Approximate values from a learned model for possibly hypothetical materials

formula  space group  case  functional  remark  result
Na2Si2O5  I-4c2  -  ML-r2SCAN  -  static dielectric constant 4.56
Rb2Na4PI3  P-3m1  -  ML-r2SCAN  -  formation energy -1.16 eV/atom
KSbO$_2$(010) surface  No. 15  from the bulk band edges  ML-r2SCAN  -  ionization potential 3.91 eV
Ga$_{0.8125}$In$_{0.1875}$P/In$_{0.5625}$Al$_{0.3125}$Ga$_{0.125}$P interface, strained to GaAs (001)  -  -  ML-HSE06 + spin-orbit coupling  this method failed a lab check  electron barrier from the first layer into the second 0.10 eV
U$_6$Np$_2$Rb$_3$KO$_{24}$  No. 198  -  ML-r2SCAN+U+rVV10  -  mean linear thermal expansion at 300 K 7.0 ppm/K
Ge–As–Se glass (36 at.% Ge, 8 at.% As and 56 at.% Se)  -  -  ML-HSE06  a learned potential made the glass  estimated gap without tail states 2.01 eV
Al$_3$Hf$_2$B$_6$N$_5$  No. 166  neutral N vacancy, nitrogen-rich environment  ML-r2SCAN  -  formation energy 4.20 eV
LuV3O9  P21/m  -  ML-HSE06  -  electronic permittivity 3.96
zinc (Zn)  No. 229  Pt at infinite dilution  ML-r2SCAN  -  heat of solution from its element -1.15 eV
Ag3Mn2Al3  Immm  -  ML-r2SCAN  -  formation energy -0.11 eV/atom
amorphous Ta46Mg35Ir19 oxide  -  -  an ML model of a learned potential  -  density 5.84 g/cm³
Co$_5$Mn$_3$Np$_6$O$_{23}$  No. 1  -  ML-r2SCAN+U and HSE06  -  electronic permittivity 5.21
bilayer IO(OP)  -  -  ML-r2SCAN+rVV10  this method failed a lab check  work of separation 0.187 J/m²
bilayer NiF$_2$  -  -  ML-r2SCAN+rVV10  this method failed a lab check  work of separation 0.319 J/m²
double perovskite strontium nickel molybdate  No. 87  neutral O vacancy, oxygen-rich environment  ML-r2SCAN  -  formation energy 4.75 eV
R-3m Ge4As2Te7(0001) on Pnma SrCaSn(100)  -  -  ML-r2SCAN+rVV10 with HSE06 band edges  -  valence offset (film less substrate) -0.16 eV
LaAlSiO$_x$ glass (La:Al:Si = 69:15:16)  -  -  ML-r2SCAN  a learned potential made the glass  formation energy -3.47 eV/atom
CdInAlTe4  I-4  Ag on Cd's site  ML-r2SCAN with HSE06 band edges  further charges may be stable  transition level above valence band (0/-1) 0.27 eV
Si–As–Te–Se–S glass (11 at.% Si, 23 at.% As, 25 at.% Te, 31 at.% Se and 10 at.% S)  -  -  an ML model of a learned potential  -  density 4.10 g/cm³
CaAmAs$_2$O$_8$  No. 147  -  ML-r2SCAN+U  -  hole mass 8.0 m_e
amorphous SiO$_2$/HfO$_2$ stack with an oxide layer whose cations are 75% phosphorus and 25% lead  -  -  ML-r2SCAN  a learned potential made the glass; this method failed a lab check; the HfO2 is largely crystalline  threshold shift -0.700 V
β-In$_{1.75}$Al$_{0.25}$O$_3$/β-Al$_{1.25}$In$_{0.5}$Ga$_{0.25}$O$_3$ interface, strained to β-Al$_{0.5}$In$_{0.5}$GaO$_3$ ($\bar{2}$01)  -  -  an ML model of a dielectric-dependent hybrid + spin-orbit coupling  this method failed a lab check  hole barrier from the first layer into the second 0.65 eV
Mn$_3$P$_4$(10$\bar{1}$2) surface  No. 187  -  ML-r2SCAN  -  surface energy 1.20 J/m2
Ni$_3$Lu gate on amorphous HfO$_2$  -  -  ML-r2SCAN  a learned potential made the glass  unrelaxed work of separation 3.03 J/m²